These calculated values have been blurred a little, so none is exact

approximate hybrid DFT (HSE06) predicts that a defect pair of La at the Zr position and Mg at the Zr position in monoclinic ZrO₂ (P2₁/c, No. 14) has a binding energy of the complex (positive means attraction) for (La(Zr)–Mg(Zr))³⁻ formed from La(Zr)⁻ + Mg(Zr)²⁻ of 0.28 eV.